Learned estimates of DFT results for known or invented materials (not calculations).

When S vacancy in PtS2 in R-3m is calculated with ML-DD-RSH-CAM (remark: further charges may be stable), the E(+/0) - E_VBM is 0.46 eV.
When a Na vacancy (V_Na) in K6Na3GaSb4 in P-43n (growth conditions most conducive to defect formation) is calculated with ML-r2SCAN+rVV10 with HSE06 band edges (remark: further charges may be stable), the defect formation energy at mid-gap is 0.20 eV.
When the HoMg(100)/Li3Sb(100) interface is calculated with ML-r2SCAN+rVV10 (remark: this method failed a lab check), the work of separation (WoS) is 1.29 J/m².
When 1L-SnSe supported on Nb2CS2 is calculated with ML-r2SCAN+rVV10 with HSE06 band edges (remark: this method failed a lab check), the n-type SBH is 1.57 eV.
We ran ML-r2SCAN on ErPdGe in Imm2 (remark: 4f levels left out) and found that its predicted bandgap energy is 0.00 eV.
When the (011) surface of HgAlSiSb3 in Pm is calculated with ML-r2SCAN+rVV10, the surface energy γ is 0.55 J/m².
When a film of IrAs3(110) on BaSnO3(100), fit 3 is calculated with ML-r2SCAN+rVV10 with HSE06 band edges, the valence band lineup (IrAs3 measured from BaSnO3) is 3.04 eV.
We ran ML-r2SCAN+rVV10 on Zn0.71Ga0.15Sn0.14O1.215 glass (remark: a learned potential made the glass) and found that its volumetric mass density is 5.74 g/cc.
When amorphous Si88Ti8Al4 oxide is calculated with ML-r2SCAN (remark: a learned potential made the glass), the formation energy per atom (ΔE_f) is -2.94 eV/atom.
We ran ML-r2SCAN on Ca4HfTi2CN8 in Pnma and found that its effective mass (holes) is 1.17 mₑ.
We ran ML-r2SCAN+U on a (001)-oriented Cu(PO3)2 surface in I4_1/a and found that its IP is 8.46 eV.
When Pnma GeSe(001) on Fd-3m C(100) is calculated with ML-r2SCAN+rVV10 with HSE06 band edges, the valence band lineup (GeSe measured from C) is 0.61 eV.
We ran ML-r2SCAN on In8Ni3Pt in C222_1 (remark: without LO-TO splitting) and found that its highest Γ-point phonon frequency is 211 cm^-1.
We ran ML-r2SCAN with HSE06 band edges on substitutional Li on the Mg site (Li_Mg) in MgSiO3 in R-3 (remark: further charges may be stable) and found that its E(0/-) - E_VBM is 1.63 eV.
We ran ML-r2SCAN on Zr6CuAs2 in P-62m and found that its bulk modulus B_0 is 129 GPa.
We ran ML-r2SCAN on BaSr2In2O6 in I4mm and found that its electron effective mass is 0.35 mₑ.
When Ge on As's site in SrAs in P-62m is calculated with ML-r2SCAN+rVV10 with HSE06 band edges (remark: further charges may be stable), the E(0/-) - E_VBM is 0.51 eV.
When RuAsP in P2/m is calculated with ML-r2SCAN, the electronic contribution to the dielectric constant from r2SCAN is 18.9.
We ran ML-HSE06 on H2BiAuO4 in I4/mcm and found that its ion-clamped dielectric constant is 5.33.
We ran ML-r2SCAN on MgPt2Pd in P4/mmm and found that its shear elastic modulus is 69 GPa.
We ran ML-r2SCAN+rVV10 on ordered GeTe0.75Se0.25 in R3m and found that its bulk modulus B_0 is 37.7 GPa.
We ran ML-r2SCAN+rVV10 on a (201)-oriented HfSe2 surface in I4/mcm and found that its surface energy γ is 0.51 J/m².
We ran ML-r2SCAN on LaYBiGa in C2/m and found that its plasma energy is 1.88 eV.
We ran ML-r2SCAN+U on NiHf2O6 in P-1 and found that its ion-clamped dielectric constant is 7.07.